Neural-network predictions for real and hypothetical materials (not simulated directly).

Mg7TiZnGa7 [R3m], neutral Mg vacancy, Mg-rich by ML-DFT (r2SCAN) → defect formation energy (no ionic relaxation) 0.89 eV
orthorhombic Ho-Pt-Ga compound Ho₃Pt₂Ga₉ [Immm], neutral Ga monovacancy, μ_Ga at the Ga-rich limit by ML-DFT (r2SCAN) → defect formation energy (no ionic relaxation) 1.19 eV
tetragonal copper cadmium selenide (Cu₅CdSe) [P4/mmm], neutral Cu monovacancy, μ_Cu at the Cu-rich limit by ML-DFT (r2SCAN) → defect formation energy (no ionic relaxation) 0.382 eV
monoclinic sodium copper uranium sulfide (Na₂Cu₂US₄) [C2/m], neutral Na monovacancy, μ_Na at the Na-rich limit by ML-DFT (r2SCAN) → defect formation energy (no ionic relaxation) 2.17 eV
trigonal yttrium indium nitride (Y₉In₃N₂) [P3̄m1], neutral N monovacancy, μ_N at the N-rich limit by ML-r2SCAN+rVV10 → defect formation energy (no ionic relaxation) 4.63 eV
hexagonal Mg-Rh-Ga compound MgRhGa [P6̄2m], neutral Ga monovacancy, μ_Ga at the Ga-rich limit by ML-DFT (r2SCAN) → defect formation energy (no ionic relaxation) 1.91 eV
cubic magnesium copper iridium oxide (MgCu₃Ir₄O₁₂) [Im3̄], neutral O monovacancy, μ_O at the O-rich limit by ML-DFT (r2SCAN) → defect formation energy (no ionic relaxation) 3.62 eV
Na2HgSnTe3S [Cm], neutral Sn vacancy, Sn-rich by ML-r2SCAN+rVV10 → defect formation energy (no ionic relaxation) 4.24 eV
orthorhombic niobium oxide phosphate [P2₁2₁2₁], neutral O monovacancy, μ_O at the O-rich limit by ML-DFT (r2SCAN) → defect formation energy (no ionic relaxation) 5.2 eV
rhombohedral silver chromium disulfide [R3m], neutral Ag monovacancy, μ_Ag at the Ag-rich limit by ML-DFT (r2SCAN) → defect formation energy (no ionic relaxation) 0.75 eV
LaTl3S4 [I-42m], neutral Tl vacancy, Tl-rich by ML-DFT (r2SCAN) → defect formation energy (no ionic relaxation) 1.69 eV
MgPdS [F-43m], neutral Pd vacancy, Pd-rich by ML-DFT (r2SCAN) → defect formation energy (no ionic relaxation) 0.69 eV